TiAl (101)–LiF (110) interface | ML-r2SCAN+rVV10 with HSE06 band edges | Schottky barrier Φn: 4.95 eV
Pb (001)–YTaO4 (010) interface | ML-r2SCAN+rVV10 with HSE06 band edges | Schottky barrier Φn: 1.06 eV
Ir (111)–V2O5 (001) interface | ML-r2SCAN+rVV10 with HSE06 band edges | Schottky barrier Φn: 0.47 eV
TiN(001) on YVO4(100) (zircon structure) | ML-r2SCAN+rVV10 with HSE06 band edges | Schottky barrier Φn: 0.15 eV
TiN (001)–BaO (110) interface | ML-r2SCAN+rVV10 with HSE06 band edges | Schottky barrier Φn: -0.05 eV
CuAu(101) on HfO2(210) (polar orthorhombic hafnia structure) | ML-r2SCAN+rVV10 with HSE06 band edges | Schottky barrier Φn: 2.97 eV
Mg(0001) on CaMoO4(112) (scheelite structure) | ML-r2SCAN+rVV10 with HSE06 band edges | Schottky barrier Φn: 0.39 eV
Ag (111)–ZnTiO3 (0001) interface | ML-r2SCAN+rVV10 with HSE06 band edges | Schottky barrier Φn: 2.24 eV
NiAl(110) on ZnWO4(010) (wolframite structure) | ML-r2SCAN+rVV10 with HSE06 band edges | Schottky barrier Φn: 0.41 eV
Fe (110)–Y2Si2O7 (110) interface | ML-r2SCAN+rVV10 with HSE06 band edges | Schottky barrier Φn: 2.20 eV
Sb (0001)–LaInO3 (010) interface | ML-r2SCAN+rVV10 with HSE06 band edges | Schottky barrier Φn: 1.47 eV
Rh (001)–Li-ended LiAlO2 (101) interface | ML-r2SCAN+rVV10 with HSE06 band edges | Schottky barrier Φn: 2.84 eV
Tl (0001)–TiO2-ended SrTiO3 (001) interface | ML-r2SCAN+rVV10 with HSE06 band edges | Schottky barrier Φn: 0.17 eV
Ta(110) on ZnWO4(010) (wolframite structure) | ML-r2SCAN+rVV10 with HSE06 band edges | Schottky barrier Φn: 0.39 eV
Pt (001)–Mg-ended KMgF3 (001) interface | ML-r2SCAN+rVV10 with HSE06 band edges | Schottky barrier Φn: 5.62 eV
Pd(001) on Nb2O5(111) (B-type pentoxide structure) | ML-r2SCAN+rVV10 with HSE06 band edges | Schottky barrier Φn: 0.92 eV
CuZn(110) on SiO2(111) (α-cristobalite structure) | ML-r2SCAN+rVV10 with HSE06 band edges | Schottky barrier Φn: 4.74 eV
In (101)–La2SiO5 (−101) interface | ML-r2SCAN+rVV10 with HSE06 band edges | Schottky barrier Φn: 2.45 eV
Ni (001)–LiYF4 (101) interface | ML-r2SCAN+rVV10 with HSE06 band edges | Schottky barrier Φn: 4.10 eV
Cu (001)–α-cristobalite-structured SiO2 (001) interface | ML-r2SCAN+rVV10 with HSE06 band edges | Schottky barrier Φn: 3.37 eV
TiN(001) on ZnWO4(010) (wolframite structure) | ML-r2SCAN+rVV10 with HSE06 band edges | Schottky barrier Φn: 0.16 eV
AgMg (110)–corundum-structured Al2O3 (11−20) interface | ML-r2SCAN+rVV10 with HSE06 band edges | Schottky barrier Φn: 2.78 eV
Pt3Sn (111)–CaF2 (110) interface | ML-r2SCAN+rVV10 with HSE06 band edges | Schottky barrier Φn: 4.92 eV
Sc(0001) on TiO2(101) (anatase structure) | ML-r2SCAN+rVV10 with HSE06 band edges | Schottky barrier Φn: 0.03 eV
Cu3Au (111)–baddeleyite-structured HfO2 (111) interface | ML-r2SCAN+rVV10 with HSE06 band edges | Schottky barrier Φn: 1.92 eV
Mo (110)–ZrO2-ended BaZrO3 (001) interface | ML-r2SCAN+rVV10 with HSE06 band edges | Schottky barrier Φn: 1.10 eV
Zn (0001)–polar orthorhombic hafnia-structured HfO2 (110) interface | ML-r2SCAN+rVV10 with HSE06 band edges | Schottky barrier Φn: 2.44 eV
Pt (001)–CuAlO2 (01−12) interface | ML-r2SCAN+rVV10 with HSE06 band edges | Schottky barrier Φn: 2.23 eV
Ru (0001)–MgO (001) interface | ML-r2SCAN+rVV10 with HSE06 band edges | Schottky barrier Φn: 3.77 eV
CuZn(110) on Li-ended LiAlO2(101) (γ-LiAlO2 structure) | ML-r2SCAN+rVV10 with HSE06 band edges | Schottky barrier Φn: 2.87 eV
Ba(110) on Si3N4(10−10) (α-silicon nitride structure) | ML-r2SCAN+rVV10 with HSE06 band edges | Schottky barrier Φn: 3.35 eV
AgMg (110)–ZnF2 (110) interface | ML-r2SCAN+rVV10 with HSE06 band edges | Schottky barrier Φn: 0.78 eV